Machine-learning estimates, not calculations

{"formula": "Fm-3m Ca(110) on P-3m1 CaMg2Sb2(0001)", "xc": "ML-predicted r2SCAN+rVV10", "remark": "this method failed a lab check: work of separation", "work of separation (WoS) [J/m^2]": 1.1}